* HfS2(0001)/BeSe(110), coincidence cell 2: ML-r²SCAN+rVV10 with HSE06 band edges CBO (HfS2 relative to BeSe) -1.91 eV
* P4mm BaTiO3(100) on Fm-3m BaO(100): ML-r²SCAN+rVV10 with HSE06 band edges CBO (BaTiO3 relative to BaO) -0.23 eV
* Fe3Al2Si3(001)/GaP(110): ML-r²SCAN+rVV10 with HSE06 band edges CBO (Fe3Al2Si3 relative to GaP) -0.56 eV
* Na2Se(110)/InGaN2(010) [wurtzite (10-10)], coincidence cell 2: ML-r²SCAN+rVV10 with HSE06 band edges CBO (Na2Se relative to InGaN2) 0.71 eV
* Ba2SnO4(001)/RbErO2(0001): ML-r²SCAN+rVV10 with HSE06 band edges (remark: 4f levels left out) CBO (Ba2SnO4 relative to RbErO2) -3.46 eV
* CuScS2(11-20)/BaTe(100): ML-r²SCAN+rVV10 with HSE06 band edges CBO (CuScS2 relative to BaTe) -0.07 eV
* RbNdS2(0001)/BaSnO3(110): ML-r²SCAN+rVV10 with HSE06 band edges (remark: 4f levels left out) CBO (RbNdS2 relative to BaSnO3) 3.23 eV
* ScNbO4(010)/cubic HfO2(111): ML-r²SCAN+rVV10 with HSE06 band edges CBO (ScNbO4 relative to HfO2) -0.90 eV
* Pn-3m SiC2N4(100) on Pnma YCuS2(100): ML-r²SCAN+rVV10 with HSE06 band edges CBO (SiC2N4 relative to YCuS2) 1.36 eV
* Zr2N2S(0001)/ZnGa2S4(100): ML-r²SCAN+rVV10 with HSE06 band edges CBO (Zr2N2S relative to ZnGa2S4) -0.61 eV
* I-42m Cu2CdSnTe4(101) on Fm-3m CaS(100): ML-r²SCAN+rVV10 with HSE06 band edges CBO (Cu2CdSnTe4 relative to CaS) -1.53 eV
* ZnAl2O4(111)/Cu2ZnSnS4(100): ML-r²SCAN+rVV10 with HSE06 band edges CBO (ZnAl2O4 relative to Cu2ZnSnS4) 3.14 eV
* Pbca PdS2(001) on Pm-3m SrTiO3(110), fit 2: ML-r²SCAN+rVV10 with HSE06 band edges CBO (PdS2 relative to SrTiO3) -0.64 eV
* Ta2O5(110)/Sr2TiO4(001): ML-r²SCAN+rVV10 with HSE06 band edges CBO (Ta2O5 relative to Sr2TiO4) 1.12 eV
* P42/mnm TiO2(100) on P-6m2 InSe(0001): ML-r²SCAN+rVV10 with HSE06 band edges CBO (TiO2 relative to InSe) -0.28 eV
* GeSe(100)/ZnSnAs2(110): ML-r²SCAN+rVV10 with HSE06 band edges CBO (GeSe relative to ZnSnAs2) 0.63 eV
* Fm-3m LiBr(100) on Fm-3m Rb2Se(110): ML-r²SCAN+rVV10 with HSE06 band edges CBO (LiBr relative to Rb2Se) 1.49 eV
* P63/mmc LiO(11-20) on R-3m NaTmS2(10-14): ML-r²SCAN+rVV10 with HSE06 band edges (remark: 4f levels left out) CBO (LiO relative to NaTmS2) -0.28 eV
* R3m Ga3PO7(11-20) on Pnma CaSnO3(010): ML-r²SCAN+rVV10 with HSE06 band edges CBO (Ga3PO7 relative to CaSnO3) 0.87 eV
* K3P(0001)/SrIn2P2(0001): ML-r²SCAN+rVV10 with HSE06 band edges CBO (K3P relative to SrIn2P2) -0.58 eV
* KZnF3(100)/ScAuSn(100): ML-r²SCAN+rVV10 with HSE06 band edges CBO (KZnF3 relative to ScAuSn) 0.97 eV
* Mg2Sn(111)/Th3N4(0001): ML-r²SCAN+rVV10 with HSE06 band edges CBO (Mg2Sn relative to Th3N4) -0.47 eV
* Fd-3m Ag2MoO4(111) on F-43m GaSb(110): ML-r²SCAN+rVV10 with HSE06 band edges CBO (Ag2MoO4 relative to GaSb) 0.95 eV
* F-43m AlSb(110) on C2/c Bi2Se3O10(100): ML-r²SCAN+rVV10 with HSE06 band edges CBO (AlSb relative to Bi2Se3O10) -0.02 eV